Estimates from a network trained on simulations for possibly hypothetical materials

formula; space group; case; method; percent of heat-carrying phonon scattering due to four-phonon processes
NiO2Sr; Cmcm, #63; at 300 K; ML-r²SCAN; 12
BiMn2O12Sr3W2; P1, #1; at 300 K; ML-r²SCAN+U; 9
AgAlHg2S4; I-42m, #121; at 300 K; ML-r²SCAN; 43
As8Ga6SiZn; F-43m, #216; at 300 K; ML-r²SCAN; 9
BaS3Sr2; Immm, #71; at 300 K; ML-r²SCAN+rVV10; 7
LiSr2Cd(B2O5)(BO3); P21/c; at 300 K; ML-r²SCAN; 16
NaNbF6; R-3; at 300 K; ML-r²SCAN; 40
beta-B4CaO7; -; at 300 K; ML-r²SCAN; 8